Surrogate-model predictions

compound	symmetry	system	functional	remark	result
monoclinic HfO2	-	Si substituting for Hf immediately neighbouring Fe substituting for Hf	ML-predicted HSE06	shallow levels aren't counted	+3/+2 charge-state transition energy above the VBM 0.07 eV
Si	-	vanadium interstitial complexed with a carbon interstitial	estimated DFT-HSE06	shallow levels aren't counted	(0/-1) defect level above the top of the valence band 1.06 eV
Si2N2O	Cmc21	F at a site normally held by N immediately neighbouring the Sb_Si substitutional defect	estimated HSE06	shallow levels aren't counted	thermodynamic +3/+1 level above the valence band 1.19 eV
diamond-cubic Ge	Fd-3m	first-neighbour pair formed by an interstitial F atom and one Fe atom in an interstitial position	surrogate HSE06	-	binding energy (positive if they attract) (Fermi level at the valence band's top) 0.35 eV
SiGe, ordered as zinc blende (the real alloy is random)	-	Au occupying one Si site directly beside a single B atom replacing Si	surrogate HSE06	-	binding energy when E_F lies at mid-gap -0.09 eV
InP	F-43m	Te migration by the vacancy mechanism, zinc-blende, on P's site, paired with a vacancy of P, charge 0	ML-predicted r2SCAN	-	kinetic barrier to long-range diffusion 2.55 eV
hexagonal GaN	-	Fe atom occupying a Ga site paired with interstitial Ga	ML-estimated HSE06	shallow levels aren't counted	ε(+3/+2) referenced to the valence band edge 0.6 eV
orthorhombic NiSi	-	Ga_Ni-V_Ni pair	estimated r2SCAN	-	activation energy for migration 2.45 eV
α-quartz GeO2	P3121	Mo on Ge's site next to Zr on Ge's site	ML-estimated HSE06	shallow levels aren't counted	thermodynamic +1/0 level above the valence band 3.18 eV
hexagonal La2O3	P-3m1	nearest-neighbor pair of the La vacancy and a C_La substitution	ML-predicted HSE06	-	binding energy of the complex formed via C_La(-5) + v_La(-3) → C_La–v_La(-8) -1.48 eV
β-Ga2O3	C2/m	tin at a gallium site beside cadmium in place of one gallium atom	ML-predicted HSE06	-	pair binding energy (Cd_Ga(-1) + Sn_Ga(+1) → Cd_Ga–Sn_Ga(0)) 0.45 eV
beta-Si3N4	-	1NN complex of Y on the Si sublattice with Mg occupying one Si site	surrogate HSE06	-	binding energy with pair and constituents neutral 1.19 eV
tetragonal SrTiO3	-	P on O's site next to interstitial Cu	estimated HSE06	-	charge-conserving binding energy for P_O(-1) + Cu_i(+1) → P_O–Cu_i(0) 0.42 eV
zinc-blende ZnSe	-	As on Se's site next to Li on Zn's site	estimated HSE06	shallow levels aren't counted	+1/0 ionization level above the VBM 0.01 eV
monoclinic ZrO2	P21/c	single Zr vacancy immediately neighbouring the Y_Zr substitutional defect	surrogate HSE06	shallow levels aren't counted	-3/-5 charge-state transition energy above the VBM 2.29 eV
4H-SiC	-	arsenic on the silicon site paired with substitutional zinc on the carbon sublattice	ML-HSE06	-	binding energy evaluated at the valence band's top 0.15 eV